orthorhombic Ho8CoPt8Pb7 (#42) was studied in ML-DFT-PBEsol, where its ΔEf equals -0.81 eV per atom. tetragonal In2SnO4 (#90) was studied in ML-r2SCAN+rVV10, where its ΔEf equals -1.66 eV per atom.